Surrogate-model predictions

Crystal	Symmetry	System	Theory	Remark	Result
elemental silicon	-	Pd-Te pair (PdSi–TeSi)	ML-estimated hybrid DFT (HSE06)	shallow levels aren't counted	(2+/+) thermodynamic transition level above the valence band edge 0.25 eV
θ-Al2O3	C2/m	Ti on Al's site next to interstitial Be	surrogate hybrid DFT (HSE06)	shallow levels aren't counted	(+/0) thermodynamic transition level above the valence band edge 5.32 eV
monoclinic HfO2	P21/c	interstitial F next to interstitial K	surrogate hybrid DFT (HSE06)	shallow levels aren't counted	(+/0) thermodynamic transition level above the valence band edge 1.03 eV
monoclinic ZrO2	P21/c	P on O's site next to a vacancy of O	ML-predicted hybrid DFT (HSE06)	shallow levels aren't counted	(7+/5+) thermodynamic transition level above the valence band edge 1.78 eV
2H-tungsten(IV) selenide	P6₃/mmc, no. 194	C-Te pair (CSe–TeSe)	ML-hybrid DFT (HSE06)	shallow levels aren't counted	(−/2−) thermodynamic transition level above the valence band edge 1.23 eV
β-trisilicon tetranitride	P6₃/m, no. 176	vacancy-O pair (v_N–Oᵢ)	ML-estimated hybrid DFT (HSE06)	shallow levels aren't counted	(+/−) thermodynamic transition level above the valence band edge 1.88 eV
β-Ga2O3	C2/m	W on Ga's site next to interstitial Cl	ML-hybrid DFT (HSE06)	shallow levels aren't counted	(3+/2+) thermodynamic transition level above the valence band edge 1.74 eV
aluminium nitride	-	Cd-Te pair (CdAl–TeN)	surrogate hybrid DFT (HSE06)	shallow levels aren't counted	(0/−) thermodynamic transition level above the valence band edge 5.54 eV
MgO	Fm-3m	Se on O's site next to interstitial Cl	estimated hybrid DFT (HSE06)	shallow levels aren't counted	(2+/+) thermodynamic transition level above the valence band edge 0.83 eV
2H-moly disulfide	P6₃/mmc, no. 194	Si-vacancy pair (SiMo–VMo)	ML-predicted hybrid DFT (HSE06)	shallow levels aren't counted	(2−/3−) thermodynamic transition level above the valence band edge 1.25 eV
α-quartz SiO2	P3221	Mg on Si's site next to O on Si's site	ML-hybrid DFT (HSE06)	shallow levels aren't counted	(0/−) thermodynamic transition level above the valence band edge 2.63 eV
cubic carbon	Fd-3m, no. 227	Zn-Cu pair (Zn_C–Cuᵢ)	ML-estimated hybrid DFT (HSE06)	shallow levels aren't counted	(0/−) thermodynamic transition level above the valence band edge 1.9 eV
gallium mononitride	-	Cu-Hf pair (CuGa–HfGa)	ML-estimated hybrid DFT (HSE06)	shallow levels aren't counted	(0/−) thermodynamic transition level above the valence band edge 1.27 eV
monoclinic indium gallium zinc oxide	P2/m, no. 10	O-vacancy pair (OIn–VZn), ordered alloy	estimated hybrid DFT (HSE06)	shallow levels aren't counted	(0/−) thermodynamic transition level above the valence band edge 1.28 eV
h-BN	P63/mmc	interstitial Ni next to interstitial O	estimated hybrid DFT (HSE06)	shallow levels aren't counted	(−/2−) thermodynamic transition level above the valence band edge 4.65 eV
tetragonal hafnium(IV) silicate	I4₁/amd, no. 141	C-Cu pair (CHf–CuSi)	ML-predicted hybrid DFT (HSE06)	shallow levels aren't counted	(3+/2+) thermodynamic transition level above the valence band edge 0.19 eV